# Estimates from a network trained on simulations for materials that may not exist

Q: What does ML-r2SCAN+rVV10 give for amorphous Si91Cr9 oxynitride with 18% N (remark: a learned potential made the glass)?
A: The mass density is 2.6 g/cm^3.

Q: What does ML-r²SCAN give for Ag₁₂Tl₇Sc₇Mg₆ in P6₃/mmc?
A: The formation enthalpy is -0.2 eV atom⁻¹.

Q: What does ML-r2SCAN with hybrid band edges give for amorphous Al₀.₉Mg₀.₁O₁.₄₅ on top of GaAs (remark: a learned potential made the glass; this method failed a lab check)?
A: The E_c(Al₀.₉Mg₀.₁O₁.₄₅) - E_c(GaAs) is 2.2 eV.

Q: What does ML-HSE06 + spin-orbit coupling give for the In₀.₆₂₅Al₀.₀₆₂₅Ga₀.₃₁₂₅P–Ga₀.₁₂₅Al₀.₈₇₅As heterointerface grown on InP(001) (remark: this method failed a lab check)?
A: The E_v(In₀.₆₂₅Al₀.₀₆₂₅Ga₀.₃₁₂₅P) - E_v(Al₀.₈₇₅Ga₀.₁₂₅As) is 0.0 eV.

Task: estimate the ML-r2SCAN with HSE06 band edges result for V_Ta in barium bismuth tantalate in Cmc2₁ (remark: further charges may be stable).
Answer: trap level E_t − E_v (0/1-) 1.3 eV

Q: What does ML-r²SCAN give for Ga₃Pd₂ in I4/mmm?
A: The ρ(300 K) is 17 μΩ cm.

Task: estimate the ML-r2SCAN, quasi-harmonic to first order result for PtSrBaO₄ in I4mm.
Answer: mean linear thermal expansion coefficient at room temperature from r2SCAN 11 10⁻⁶/K

Q: What does ML-r²SCAN give for a Hg₁₆Mg₁₅CdTe₃₂(111) slab in I4̄m2?
A: The surface formation energy is 0.3 J/m².

Task: estimate the ML-HSE result for V₂HgPbO₈ in C2/m.
Answer: estimated bandgap energy 3.0 eV

Task: estimate the ML-r²SCAN result for a CuTa₃C₂O₂(0001) slab in R3̄m.
Answer: surface formation energy 0.7 J/m²

Q: What does ML-r2SCAN+rVV10 give for C14H10Cl2HgN4S2 in C2/c?
A: The average electron effective mass is 4 m_0.

Task: estimate the ML-r²SCAN result for MnMgSc₄ in F4̄3m.
Answer: formation enthalpy 0.0 eV atom⁻¹

Task: estimate the ML-r2SCAN+rVV10 with HSE06 band edges result for Ag₂SiS₃(101̄)/Bi₂Te₃(0001).
Answer: E_v(Ag₂SiS₃) - E_v(Bi₂Te₃) -0.5 eV

Task: estimate the ML-r2SCAN+rVV10 result for MnSi₈As₇Se₈ in P1.
Answer: formation enthalpy -0.2 eV atom⁻¹

Q: What does ML-HSE06 + spin-orbit coupling give for the MgSe₀.₀₆₂₅S₀.₉₃₇₅–AlSb₀.₃₇₅As₀.₆₂₅ heterointerface grown on In₀.₂₅Ga₀.₇₅As(001) (remark: this method failed a lab check)?
A: The E_c(AlAs₀.₆₂₅Sb₀.₃₇₅) - E_c(MgS₀.₉₃₇₅Se₀.₀₆₂₅) is -0.1 eV.

Task: estimate the ML-r²SCAN result for W₃Pt₁₃ in Amm2.
Answer: ω_p 3.4 eV